# Properties predicted by machine learning for real and hypothetical materials (not first-principles results)

1. Sr2Ge3PPd3Au in P3m1: ML-r2SCAN bulk modulus B0 87 GPa
2. cubic CeSPb in F-43m: ML-r2SCAN bulk modulus B0 55 GPa